Calculated results with some random noise added

## diamond-cubic carbon, Mn hopping between interstitial positions, singly positive
approximate hybrid DFT (HSE06) results
migration barrier (in all three dimensions): 1.67 eV